Rough figures, taken from calculations and perturbed at random

monoclinic HfO2 [P21/c], C substituting for O paired with Ta in place of one Hf atom by approximate HSE06 => pair binding energy at total charge +3 -0.11 eV
m-ZrO2, Ge at a Zr site paired with Sr in place of one Zr atom by approximate HSE06 => binding energy of the -4 complex -0.43 eV